Values estimated by a neural network for materials that may not exist.

1. tetragonal AlSr2CaO4F (I4/mcm), Al vacancy, under the most favorable growth conditions for the defect: ML-r²SCAN with HSE06 band edges (remark: further charges may be stable) energy of defect formation with the Fermi level at the gap centre 0.62 eV
2. In0.625Ga0.375P/Al0.125Ga0.875As heterojunction, strained to InP (001): ML-HSE06 + spin-orbit coupling (remark: this method failed a lab check) conduction band offset (second layer relative to the first layer) -0.10 eV